Estimated by a model fitted to DFT

Task: estimate the ML-r2SCAN+rVV10 result for PrPt2(110) grown on B6As(10-11) (remark: this method failed a lab check: work of separation).
Answer: work of separation W_sep 3.34 J/m2

Q: What does ML-r2SCAN+rVV10 give for PtSb(10-11) grown on BiSe2(10-1) (remark: this method failed a lab check: work of separation)?
A: The work of separation W_sep is 1.38 J/m2.

Q: What does ML-r2SCAN+rVV10 give for Fe(110) grown on CuInTe2(103) (remark: this method failed a lab check: work of separation)?
A: The work of separation W_sep is 2.03 J/m2.

Q: What does ML-r2SCAN+rVV10 give for Pm-3m YPt3(111) on I41/amd BaCu2O2(100) (remark: this method failed a lab check: work of separation)?
A: The work of separation W_sep is 1.75 J/m2.

Task: estimate the ML-r2SCAN+rVV10 result for K(110) on LaInO3(001) (orthorhombic perovskite structure) (remark: this method failed a lab check: a work of adhesion's change between two substrates).
Answer: work of separation W_sep 1.04 J/m2

Q: What does ML-r2SCAN+rVV10 give for a Ta(110)/Mo2C(101) stack (remark: this method has passed no lab check, and failed one on pairs that react)?
A: The work of separation W_sep is 4.95 J/m2.

Task: estimate the ML-r2SCAN+rVV10 result for ThGe(100) grown on ErMg(100).
Answer: work of separation W_sep 2.11 J/m2

Task: estimate the ML-r2SCAN+rVV10 result for Pnma TiSi(110) on Fm-3m ScB12(110).
Answer: work of separation W_sep 3.68 J/m2

Task: estimate the ML-r2SCAN+rVV10 result for TbZn(110) grown on Ta2Ni(101).
Answer: work of separation W_sep 3.42 J/m2

Q: What does ML-r2SCAN+rVV10 give for CsCl(110) grown on ilmenite-type CaSnO3(01-12)?
A: The work of separation W_sep is 0.61 J/m2.

Q: What does ML-r2SCAN+rVV10 give for a TiN(001)/Pt-terminated PtCoO2(0001) stack (remark: this method has passed no lab check, and failed one on pairs that react)?
A: The work of separation W_sep is 3.89 J/m2.

Q: What does ML-r2SCAN+rVV10 give for C2/m TaSb2(001) on I4/mmm MoSi2(101)?
A: The work of separation W_sep is 2.83 J/m2.

Task: estimate the ML-r2SCAN+rVV10 result for Pm-3m ThRh3(100) on I4mm Pb2ZrTiO6(110) [perovskite (100)] (remark: this method failed a lab check: work of separation).
Answer: work of separation W_sep 2.64 J/m2

Q: What does ML-r2SCAN+rVV10 give for tetragonal MoO2(001) grown on Ca3BiN(100) (remark: this method failed a lab check: work of separation)?
A: The work of separation W_sep is 2.13 J/m2.

Q: What does ML-r2SCAN+rVV10 give for Cu3Ge(001) grown on NiSi3P4(100) (remark: this method failed a lab check: work of separation)?
A: The work of separation W_sep is 1.41 J/m2.

Q: What does ML-r2SCAN+rVV10 give for Cu3TaTe4(110) grown on ZrCoBi(110)?
A: The work of separation W_sep is 1.18 J/m2.

Task: estimate the ML-r2SCAN+rVV10 result for Cu2O(111) grown on Ba2OTe(001).
Answer: work of separation W_sep 0.99 J/m2

Task: estimate the ML-r2SCAN+rVV10 result for Pbam Ca2SnO4(010) on Pnma CaSc2O4(100).
Answer: work of separation W_sep 1.81 J/m2

Task: estimate the ML-r2SCAN+rVV10 result for I4/mmm Y2BiO2(001) on I41/amd Sn(101).
Answer: work of separation W_sep 2.1 J/m2

Task: estimate the ML-r2SCAN+rVV10 result for Pt(100) grown on PrPt2(111).
Answer: work of separation W_sep 4.51 J/m2

Q: What does ML-r2SCAN+rVV10 give for Rh(111) grown on Cr3Si(100)?
A: The work of separation W_sep is 5.49 J/m2.

Task: estimate the ML-r2SCAN+rVV10 result for a Ce(001)/Co-terminated CoSi(111) stack (remark: this method has passed no lab check, and failed one on pairs that react).
Answer: work of separation W_sep 3.54 J/m2

Q: What does ML-r2SCAN+rVV10 give for I41md NbAs(001) on Fm-3m LiH(100) (remark: this method failed a lab check: work of separation)?
A: The work of separation W_sep is 1.23 J/m2.

Q: What does ML-r2SCAN+rVV10 give for Pm-3m ZrRu(100) on Fd-3m Y2Ti2O7(100) (remark: this method failed a lab check: work of separation)?
A: The work of separation W_sep is 2.22 J/m2.

Q: What does ML-r2SCAN+rVV10 give for Pm-3n V3Sn(111) on Fm-3m K2PdCl6(111) (remark: this method failed a lab check: work of separation)?
A: The work of separation W_sep is 2.25 J/m2.

Q: What does ML-r2SCAN+rVV10 give for Pmmn Ag3Sn(100) on Fd-3m Fe3O4(111)?
A: The work of separation W_sep is 1.96 J/m2.

Task: estimate the ML-r2SCAN+rVV10 result for HoN(100) grown on monoclinic ZrO2(11-1).
Answer: work of separation W_sep 1.34 J/m2

Task: estimate the ML-r2SCAN+rVV10 result for MnO2(100) grown on Bi2O2Se(112).
Answer: work of separation W_sep 0.75 J/m2

Task: estimate the ML-r2SCAN+rVV10 result for an Al(001)/Zr-terminated CaZrO3(010) stack (remark: this method failed a lab check: a work of adhesion's change between two substrates).
Answer: work of separation W_sep 1.36 J/m2

Task: estimate the ML-r2SCAN+rVV10 result for Nb6C5(021) grown on La2BiO2(103).
Answer: work of separation W_sep 2.03 J/m2

Q: What does ML-r2SCAN+rVV10 give for Mn2Au(001) grown on TaAs(101)?
A: The work of separation W_sep is 3.26 J/m2.

Q: What does ML-r2SCAN+rVV10 give for a Ti(0001)/SrF2(110) stack (remark: this method failed a lab check: a work of adhesion's change between two substrates)?
A: The work of separation W_sep is 0.87 J/m2.